Surrogate-model predictions (not calculations).

Task: estimate the ML-r²SCAN+rVV10 result for the (111) surface of Ac₃SbC₄ (C2/m, no. 12).
Answer: electron work function 2.74 eV

Task: estimate the ML-r2SCAN result for the (211) surface of TiCo₆Al (P4/mmm, no. 123).
Answer: electron work function 4.42 eV

Q: What does ML-r²SCAN+rVV10 give for the (10-3) surface of Sc2NiP (P21/m)?
A: The electron work function is 3.68 eV.

Q: What does ML-r2SCAN give for the (011) surface of Y3GeN (Cmcm)?
A: The electron work function is 3.05 eV.

Task: estimate the ML-r2SCAN result for the (111) surface of Ba₂IrO₆ (Fm-3m, no. 225).
Answer: electron work function 4.96 eV

Q: What does ML-r2SCAN give for the (112) surface of Ce₄Pd₃Sb₈ (P-4m2, no. 115)?
A: The electron work function is 4.06 eV.

Q: What does ML-r2SCAN give for the (210) surface of Ca₂IrGa₁₂ (P4/mmm, no. 123)?
A: The electron work function is 4.04 eV.

Task: estimate the ML-r2SCAN result for the (100) surface of ZrSe₃ (zirconium triselenide) (I4/mmm, no. 139).
Answer: electron work function 5.21 eV

Task: estimate the ML-r2SCAN result for the (021) surface of Sm₂Pt₃GaSi₄ (Ibam, no. 72).
Answer: electron work function 4.10 eV

Task: estimate the ML-r2SCAN result for the (10-11) surface of Cu2Zn2Ga (P-3m1).
Answer: electron work function 4.35 eV

Q: What does ML-r2SCAN give for the (012) surface of YTiFe10 (Pmmm)?
A: The electron work function is 3.84 eV.

Q: What does ML-r²SCAN+rVV10 give for the (001) surface of AuSn2Bi (Cmcm)?
A: The electron work function is 4.27 eV.

Task: estimate the ML-r2SCAN result for the (121) surface of Sc3Ag4B4 (Immm).
Answer: electron work function 3.87 eV

Q: What does ML-r2SCAN give for the (001) surface of SrMg₂Cu₂Sn₂ (Cm, no. 8)?
A: The electron work function is 3.08 eV.

Q: What does ML-r2SCAN give for the (111) surface of V₂InGe₂ (P4/mbm, no. 127)?
A: The electron work function is 4.36 eV.

Q: What does ML-r²SCAN+rVV10 give for the (2-1-12) surface of Ca2IrAs (P-31m)?
A: The electron work function is 2.99 eV.